According to ML-DFT (r2SCAN), the (015) Lu₂ZrAl surface [Amm2, No. 38] has a surface energy per unit area of 1.4 J/m^2.
According to ML-r2SCAN+rVV10, a-Ge₃₅Si₃₁Se₃₀Sb₄ (remark: a learned potential made the glass) has an E of 56 GPa.
At the ML-r2SCAN+rVV10 level, bilayer MnTe2 (remark: this method failed a lab check) shows an interlayer separation energy of 0.38 J/m^2.
According to ML-DFT (r2SCAN), ordered PaIn₀.₅Ga₂.₅NiPt₃ [P6̄m2, No. 187] has a K0 of 166 GPa.
At the ML-r2SCAN+rVV10 level, CdP₂(100) with a TiAl(101) overlayer (remark: this method failed a lab check) shows a work of interfacial separation of 1.7 J/m^2.
According to ML-DFT (r2SCAN), Rb₂In₂P₂S [R3̄m, No. 166] has a modulus of rigidity (G) of 21 GPa.
At the ML-r2SCAN+rVV10, averaged at 300 K level, RbCd(NO₂)₃ [R3, No. 146] shows an average hole effective mass of 2.5 mₑ.
At the ML-r2SCAN+rVV10 with HSE06 band edges level, a Pd-for-W substitution in tungsten sulfoselenide [P6̄m2, No. 187] (at the chemical potential limit most favorable to the defect) (remark: further charges may be stable) shows a formation energy (EF = Eg/2) of 3.0 eV.
At the ML-r2SCAN+rVV10 level, amorphous C37As12Te43Se8 (remark: a learned potential made the glass) shows a density (d) of 4.9 g/cc.
At the ML-DFT (r2SCAN) level, the (110) surface of ZrO2 [Pbcn] shows a surface energy per unit area of 1.5 J/m^2.
According to ML-DFT (r2SCAN), the (123̄2) Hf₂Ru₃Re surface [R3̄m, No. 166] has a surface energy per unit area of 2.7 J/m^2.
At the ML-r2SCAN+rVV10 with HSE06 band edges level, PbBrF(001) grown on BaSiO₃(001) shows a hole barrier from PbBrF into BaSiO₃ of -0.6 eV.
According to ML-HSE06+SOC, In0.4375Al0.5625As/In0.375Ga0.625As0.5625P0.4375 on AlAs0.1875P0.8125(001) (remark: this method failed a lab check) has an electron barrier from In₀.₄₃₇₅Al₀.₅₆₂₅As into In₀.₃₇₅Ga₀.₆₂₅As₀.₅₆₂₅P₀.₄₃₇₅ of 0.0 eV.
At the ML-RPBE level, the (110) Ti₂MoRu surface [Fm3̄m, No. 225] shows a DFT-RPBE CO adsorption energy of -2.2 eV.
At the ML-hybrid DFT (HSE06) level, a Sr-for-Ag substitution in ordered AgAlSe₀.₅S₁.₅ [C2, No. 5] (remark: further charges may be stable) shows a (+1/0) charge transition level above the VBM of 2.9 eV.
At the ML-DFT (r2SCAN) level, PrAl₂Ni₇Pt₅Au₂ [P4/nmm, No. 129] shows an intraband plasma frequency of 3.5 eV.